These calculated values have been blurred a little, so none is exact.

The approximate r²SCAN result for the impurity segregation energy (interface minus bulk GaAs) of the O-on-As substitutional defect at the interface of Al₀.₅Ga₀.₅As on (001)-oriented GaAs (1.56 x 10^14 cm^-2) is -1.13 eV.
The entry for the O-for-As or O-for-P substitution at the heterointerface of In₀.₅Ga₀.₅P on (001)-oriented GaAs (1.56 x 10^14 cm^-2) records the approximate r²SCAN impurity segregation energy (interface minus bulk GaAs) as -0.59 eV.
[approximate r²SCAN] The segregation energy relative to bulk silicon for interstitial copper at the interface of germanium grown on (001)-oriented silicon (0.84 x 10^14 cm^-2) (remark: another sort of site lies lower) is about 0.1 eV.
Evaluating the impurity segregation energy (interface minus bulk In₀.₅Ga₀.₅P) for the N-for-As or N-for-P substitution at the heterointerface of In₀.₅Ga₀.₅P on (001)-oriented GaAs (0.78 x 10^14 cm^-2) with approximate r²SCAN gives about -0.1 eV.
Turning to the oxygen interstitial defect at the interface formed by Si₀.₅Ge₀.₅ on the (110) face of silicon (0.6 x 10^14 cm^-2) (remark: the alloy is an ordered stand-in), the approximate r²SCAN impurity segregation energy (interface minus bulk Si₀.₅Ge₀.₅) amounts to about 0.1 eV.
Approximate HSE impurity segregation energy (interface minus bulk Si₀.₂₅Ge₀.₇₅) for tin replacing germanium or silicon at the interface between the Ge layer and the Si₀.₂₅Ge₀.₇₅(001) substrate (1.59 x 10^14 cm^-2) (remark: the alloy is an ordered stand-in): about 0.0 eV.
